Au (gold) [I4/mmm, tetragonal], single silicon impurity atom
functional: ML-r2SCAN
heat of solution with respect to the pure elemental solute: 0.97 eV